Learned estimates of DFT results for materials that may not exist (not calculations):

With ML-r2SCAN on a learned potential's paths, we obtain for Sr vacancy diffusion in SrHfSi₃O₉ (P6̄c2, No. 188) (ion charge: 2, path: the easiest) a migration energy of 1.86 eV. With ML-r2SCAN on a learned potential's paths, we obtain for Se vacancy diffusion in Sn₃Ir₇Se₁₄O₂ (Fmm2, No. 42) (path: the easiest) a migration energy of 1.62 eV. Calculations on interstitial Cu (Cuᵢ) diffusion in Cu₃AsSe₄ (I4̄2m, No. 121) (path: the easiest) with ML-r2SCAN on a learned potential's paths yield a migration energy of 0.17 eV. With ML-r2SCAN on a learned potential's paths, we obtain for interstitial Ca (Caᵢ) diffusion in Ca₃CO (Pm3̄m, No. 221) (ion charge: 2, path: the easiest) a migration energy of 0.16 eV. Calculations on Sr vacancy diffusion in Ba₃SrNb₂O₉ (P6₃/m, No. 176) (ion charge: 2, path: the easiest) with ML-r2SCAN on a learned potential's paths yield a migration energy of 1.54 eV. With ML-r2SCAN on a learned potential's paths, we obtain for Cu vacancy diffusion in Cu₂ZnSiFSe₃ (Cm, No. 8) (ion charge: 1, path: the easiest) a migration energy of 0.51 eV. Calculations on interstitial Ni (Niᵢ) diffusion in CdNi₄Se₅ (R3m, No. 160) (ion charge: 2, path: the easiest) with ML-HSE06 on a learned potential's paths yield a migration energy of 0.58 eV. Calculations on Li vacancy diffusion in LiMgSi₂O₆ (C2/c, No. 15) (ion charge: 1, path: the easiest) with ML-r2SCAN+U on a learned potential's paths yield a migration energy of 1.01 eV. Calculations on In vacancy diffusion in Mg₇In₃ (C2/m, No. 12) (path: the easiest) with ML-r2SCAN on a learned potential's paths yield a migration energy of 0.67 eV. With ML-r2SCAN on a learned potential's paths, we obtain for O vacancy diffusion in SrO (Fm3̄m, No. 225) (ion charge: -2, path: the easiest) a migration energy of 1.65 eV. With ML-r2SCAN on a learned potential's paths, we obtain for Si migration by the vacancy mechanism in Y2Fe5Si4 (Fmmm) (path: the easiest) a migration energy of 1.28 eV. Calculations on O migration by the vacancy mechanism in Cu2WMoO8 (P-1) (charge: -2, path: the easiest) with ML-HSE06 on a learned potential's paths yield a migration energy of 0.77 eV. Calculations on Ba migration by the vacancy mechanism in BaGeV2O8 (R-3m) (charge: 2, path: the easiest) with ML-r2SCAN on a learned potential's paths yield a migration energy of 1.93 eV. With ML-r2SCAN on a learned potential's paths, we obtain for O vacancy diffusion in CaHfO₃ (R3c, No. 161) (ion charge: -2, path: the easiest) a migration energy of 0.76 eV. Calculations on S vacancy diffusion in Ca₁₅PoS₁₄ (Immm, No. 71) (ion charge: 1, path: the easiest) with ML-r2SCAN on a learned potential's paths yield a migration energy of 2.32 eV. With ML-r2SCAN on a learned potential's paths, we obtain for S vacancy diffusion in V₄ZnC₂S (P6̄m2, No. 187) (path: the easiest) a migration energy of 2.68 eV. With ML-r2SCAN on a learned potential's paths, we obtain for Ge migration by the vacancy mechanism in ZrGe3 (I4/mmm) (path: the easiest) a migration energy of 0.28 eV. With ML-r2SCAN on a learned potential's paths, we obtain for O migration by the vacancy mechanism in Ga2GeO5 (Cmcm) (charge: -2, path: the easiest) a migration energy of 0.92 eV. Calculations on Pd vacancy diffusion in ZrPd₂ (P6₂22, No. 180) (path: the easiest) with ML-r2SCAN on a learned potential's paths yield a migration energy of 0.69 eV. Calculations on interstitial Ag (Agᵢ) diffusion in RbAgMgBr₄ (Imma, No. 74) (ion charge: 1, path: the easiest) with ML-r2SCAN+rVV10 on a learned potential's paths yield a migration energy of 0.04 eV. Calculations on Ge migration by the vacancy mechanism in Ge2CdTeSe2 (Cmc21) (charge: 2, path: the easiest) with ML-r2SCAN+rVV10 on a learned potential's paths yield a migration energy of 0.89 eV. Calculations on Co vacancy diffusion in CoPt₈ (Immm, No. 71) (path: the easiest) with ML-r2SCAN on a learned potential's paths yield a migration energy of 1.49 eV. With ML-r2SCAN on a learned potential's paths, we obtain for interstitial Ni (Niᵢ) diffusion in Nb₂Ni₅ (Ibam, No. 72) (path: the easiest) a migration energy of 0.50 eV. With ML-r2SCAN on a learned potential's paths, we obtain for N migration by the vacancy mechanism in Zn3B9W2C12N12 (R-3) (path: the easiest) a migration energy of 2.72 eV.